Machine-learning estimates, not calculations

corundum (aluminum(III) oxide), Sr<sub>Al</sub>-Sn<sub>Al</sub> / ML-HSE (remark: shallow levels aren't counted) / transition level above valence band (0/-2) 6.18 eV
C (Fd-3m), N on C's site next to interstitial F / estimated HSE (remark: shallow levels aren't counted) / transition level above valence band (-1/-2) 5.21 eV
cubic diindium trioxide, v<sub>O</sub>-Ga<sub>O</sub> / ML-predicted HSE (remark: shallow levels aren't counted) / transition level above valence band (+7/+5) 0.75 eV
CaF2 (Fm-3m), Zn on Ca's site next to interstitial Cu / ML-HSE (remark: shallow levels aren't counted) / transition level above valence band (+1/-1) 7.25 eV
4H-carborundum (P6<sub>3</sub>mc), Si<sub>C</sub>-Au<sub>Si</sub> / ML-HSE (remark: shallow levels aren't counted) / transition level above valence band (+2/+1) 0.22 eV
cubic yttrium sesquioxide (Ia-3), Li<sub>i</sub>-Fe<sub>Y</sub> / surrogate HSE (remark: shallow levels aren't counted) / transition level above valence band (0/-1) 4.86 eV
ordered Hf<sub>0.5</sub>Zr<sub>0.5</sub>O<sub>2</sub> (Pc), Cr<sub>i</sub>-La<sub>Zr</sub>, alloy in an ordered configuration / ML-predicted HSE (remark: shallow levels aren't counted) / transition level above valence band (-1/-2) 4.99 eV
monoclinic hafnium(IV) oxide, Lu<sub>Hf</sub>-C<sub>Hf</sub> / estimated HSE (remark: shallow levels aren't counted) / transition level above valence band (+1/0) 0.71 eV
gallium mononitride (GaN), N<sub>i</sub>-F<sub>N</sub> / ML-predicted HSE (remark: shallow levels aren't counted) / transition level above valence band (+2/+1) 0.32 eV
aluminium nitride (AlN), N<sub>Al</sub>-Mg<sub>Al</sub> / ML-predicted HSE (remark: shallow levels aren't counted) / transition level above valence band (+1/0) 1.75 eV
cubic scandium sesquioxide (Ia-3), N<sub>O</sub>-Lu<sub>Sc</sub> / ML-HSE (remark: shallow levels aren't counted) / transition level above valence band (+2/+1) 1.86 eV
elemental silicon (Si), vanadium interstitial defect adjacent to an oxygen interstitial defect / ML-predicted HSE (remark: shallow levels aren't counted) / transition level above valence band (+1/0) 1.1 eV
h-boron nitride, S<sub>N</sub>-Ga<sub>B</sub> / estimated HSE (remark: shallow levels aren't counted) / transition level above valence band (0/-1) 3.87 eV
zircon-type ZrSiO<sub>4</sub>, Hf<sub>Si</sub>-Cd<sub>Si</sub> / ML-predicted HSE (remark: shallow levels aren't counted) / transition level above valence band (+2/+1) 0.13 eV
quartz (silicon(IV) oxide) (P3<sub>2</sub>21), F<sub>i</sub>-Se<sub>O</sub> / ML-HSE (remark: shallow levels aren't counted) / transition level above valence band (+1/0) 2.88 eV
tungstenite (tungsten(IV) sulfide) (P6<sub>3</sub>/mmc), v<sub>W</sub>-Te<sub>S</sub> / ML-predicted HSE (remark: shallow levels aren't counted) / transition level above valence band (0/-1) 0.36 eV